{"compound": "Ca9Y3HfZn12Fe", "space_group": "P-62m, hexagonal", "method": "ML-DFT (r2SCAN)", "optical absorption per unit volume of a small spherical particle in water between 400 and 700 nm [μm²/μm³]": 26.5}